Calculated results with some random noise added

approximate hybrid DFT (HSE06) predicts that N on O's site next to N on O's site in monoclinic ZrO2 (P21/c) has a transition level above valence band (+4/+3) of 2.01 eV.
approximate hybrid DFT (HSE06) gives a defect pair of interstitial Ni and a substitutional Al impurity (Ni_i–Al_Si) in diamond cubic elemental silicon a transition level above valence band (0/-1) of 0.48 eV.
approximate hybrid DFT (HSE06) predicts that a defect pair of a C-on-B substitution and a C-on-B substitution (C_B–C_B) in boron nitride (BN) (F-43m) has a binding energy (positive if they attract) (C_B(+1) + C_B(+1) → C_B–C_B(+2)) of -0.49 eV.
approximate hybrid DFT (HSE06) gives Hf on Al's site next to Zr on Al's site in wurtzite AlN (P63mc) a binding energy (positive if they attract) (Hf_Al(0) + Zr_Al(0) → Hf_Al–Zr_Al(0)) of 1.38 eV.